Estimates, from a fitted model

# ML-estimated formation energy [eV/atom]
Pb$_{4}$SeI$_{6}$ = -0.58
Sr2Ru7 = 0.17
KSeF5 = -2.2
BeNa$_{2}$I$_{4}$ = -1.2
MgTeH$_{14}$O$_{11}$ = -1.2
La$_{0.1}$Zr$_{0.9}$O$_{1.975}$ = -3.8
Cs$_{2}$N$_{2}$O$_{4}$ = -1.0
Sn$_{2}$In = -0.04
AuGe = -0.01
Ba12Be17O29 (F-43m) = -3.1
WNi$_{2}$S$_{4}$ = -0.59
CeCs$_{5}$TeCl$_{12}$ = -2.0
RhH$_{2}$ = 0.00
Pd$_{4}$O = -0.18
TaBr4 = -1.0
MgP$_{2}$O$_{6}$ = -2.7
tetragonal Se$_{2}$ClO (No. 96) = -0.36
Sn$_{2}$AlSc$_{5}$ = -0.71
GaLiF$_{4}$ = -3.1
AuInSe$_{3}$ = -0.30
BiF$_{2}$ = -2.1
BiO$_{0.71}$Se$_{0.29}$I = -0.8
ZnKH$_{3}$ = -0.24
Mn2O = -1.2
monoclinic CCl$_{2}$ (No. 12) = -0.19
H$_{2}$CrO$_{4}$ = -1.3
HfHg2 = -0.20
CeZr2O6 = -3.7
hexagonal La$_{3}$Gd (No. 194) = -0.06
NbAl0.9Cu1.1 = -0.30
BaBi = -1.0
orthorhombic PdY (No. 63) = -0.9